# Approximate values from a learned model (not first-principles results)

ML-r²SCAN+rVV10 run on Ac2TlAgPd8I2 in Cm, no. 8 finished: predicted VBM–CBM gap = 0.00 eV
ML-RPBE run on Sr2HgP2 in I4/mmm, no. 139, (001)-oriented surface finished: DFT-RPBE adsorption energy E_ads of O = 0.29 eV
ML-r2SCAN run on NaNdTiO4 in P4/nmm, no. 129, (001)-oriented surface finished: γ_surf = 0.62 J m-2
ML-r2SCAN run on Sr2CaMg4Zr10Sc8Cu5 in Amm2, no. 38 finished: ΔEf = -0.04 eV/atom
ML-r²SCAN+rVV10 with HSE06 band edges run on rhodium(111)/ML tin monosulfide contact (remark: this method failed a lab check) finished: Schottky barrier height for electrons = 0.78 eV
ML-r2SCAN run on Co with C in solid solution (600 K) finished: free energy of grain boundary segregation = -0.67 eV
ML-r2SCAN run on Tc3Si on amorphous SiO2 (remark: a learned potential made the glass; this method failed a lab check) finished: metal gate effective work function = 4.27 eV
ML-r2SCAN run on AcRhTcO6 in P312, no. 149 finished: hole effective mass mh* = 4.5 m0
ML-r2SCAN run on MgAg3Sn2 in C2/m finished: bare plasma frequency ωpl = 5.44 eV
ML-HSE06 run on NiFeO(NbO4) in Pnma, (001) surface, from the bulk band edges finished: IP = 7.36 eV
ML-HSE06 with spin–orbit coupling run on Ga0.5625In0.4375Sb/InAs0.375P0.1875Sb0.4375 heterostructure, pseudomorphic on GaSb(001) (remark: this method failed a lab check) finished: CBO (InAs0.375P0.1875Sb0.4375 relative to In0.4375Ga0.5625Sb) = -0.50 eV
ML-r2SCAN run on sodium amide in I-4, no. 82 finished: predicted VBM–CBM gap = 2.84 eV
ML-r²SCAN+U+rVV10 run on KLaMnF6 in P312, no. 149 finished: hole effective mass mh* = 29.3 m0
ML-r²SCAN+rVV10 with HSE06 band edges run on ruthenium(10-11)/Sr3P4(110) (remark: this method failed a lab check) finished: Schottky barrier height for electrons = 0.58 eV
ML-HSE06 run on Np(PO4)F in P21/c, no. 14 finished: predicted VBM–CBM gap = 3.62 eV
ML-r2SCAN run on antimony sulfate in R-3, no. 148 finished: predicted VBM–CBM gap = 4.80 eV
ML-r2SCAN run on Ti3SiC2 on GaN(000-1) finished: energy per unit interface area = -1.46 J m-2
ML-r2SCAN run on Sr2CaPt4Al3 in P-4m2 finished: bare plasma frequency ωpl = 4.02 eV
ML-r2SCAN run on Cd3Se2S in I-43m, no. 217 finished: optical dielectric constant calculated with r2SCAN = 6.15
ML-r2SCAN run on Pt2SnSi in Pmmn, (011) surface finished: work function φ = 4.70 eV
ML-r²SCAN+rVV10 with HSE06 band edges run on CuAl(11-2)/calcium iodide (0001) (remark: this method failed a lab check) finished: Schottky barrier height for electrons = 1.15 eV
ML-r²SCAN+rVV10 run on Ba8AgAs5 in I-4, no. 82 finished: shear modulus μ = 18.7 GPa
ML-r2SCAN run on Al in Im-3m, dilute Nb solute finished: solution energy relative to the elemental solute = -0.98 eV
ML-r2SCAN run on Ti3TaC4 in Cmmm, Ta and Ti on each other's sites, charge: 0 finished: site-exchange energy for two neighboring atoms = 0.02 eV